Surrogate-model predictions for known or invented materials (not first-principles results)

Calculations on an In0.625Al0.0625Ga0.3125P/InAlP (In fraction 0.9375) heterostructure on a (110) InP substrate with ML-HSE06+SOC (remark: this method failed a lab check) yield a valence-band offset (In0.625Al0.0625Ga0.3125P minus In0.9375Al0.0625P) of 0.11 eV.
With ML-r2SCAN meta-GGA, we obtain for In6RhGe2 (No. 189) a bare plasma frequency ω_pl of 5.12 eV.
With ML-r2SCAN meta-GGA, we obtain for the Ta2ZrSc3N6 (3 1 0) surface (No. 63) a surface energy γ of 2.21 J m-2.
With ML-r2SCAN with hybrid band edges, we obtain for the a-Si0.8Ti0.2O2/GaP heterojunction (remark: a learned potential made the glass; this method failed a lab check) a CBO (Si0.8Ti0.2O2 relative to GaP) of 1.83 eV.
With ML-r2SCAN and r2SCAN+rVV10, we obtain for TlLiO2 (No. 164) an ε(0) of 18.7.
Calculations on the Co5MnGe3 (10-12) surface (No. 193) with ML-r2SCAN meta-GGA yield a WF of 4.51 eV.
Calculations on Ag6Tl3Sb2AsS12 (No. 7) with ML-HSE06 hybrid DFT yield a predicted bandgap energy of 1.51 eV.
Calculations on CoAl on Ge(111) with ML-r2SCAN with HSE06 band edges (remark: this method failed a lab check) yield an electron injection barrier of 0.57 eV.
With ML-r2SCAN meta-GGA, we obtain for crystalline AgTi/a-ZrO2 (remark: a learned potential made the glass; this method failed a lab check) an effective work function of the metal on the dielectric of 3.68 eV.
With ML-HSE06 hybrid DFT, we obtain for the HfCrBaO6 (1 -1 0) surface (No. 1) (from the bulk band edges) an ionisation energy of 7.79 eV.
Calculations on the Zn4Sb2O9 (0001) surface (No. 165) with ML-r2SCAN meta-GGA yield an ionisation energy of 6.60 eV.
With ML-r2SCAN meta-GGA, we obtain for ZnCs3SbSe (No. 160) a modulus of rigidity of 4.42 GPa.
Calculations on amorphous As73Al15B12 oxynitride with 87% N with ML-r2SCAN with HSE06's shift (remark: a learned potential made the glass; this method failed a lab check) yield a predicted E_Tauc of 3.05 eV.
Calculations on the La2O2TiN2 (0 1 1) surface (No. 71) with ML-r2SCAN meta-GGA yield an ionisation energy of 3.84 eV.
With ML-r2SCAN meta-GGA, we obtain for Pd3Ni28Cu7CoFe7 (No. 14) a bare plasma frequency ω_pl of 4.73 eV.
Calculations on Al5In4TlCl30 (No. 2) with ML-r2SCAN+rVV10 yield a formation energy per atom of -1.57 eV per atom.